# Predictions of a model fitted to DFT for real and hypothetical materials

ML-DD-RSH-CAM run on Ba2CaTeO6 (Fm-3m), K on Ba's site (remark: further charges may be stable) finished: E(0/-1) - E_VBM = 1.62 eV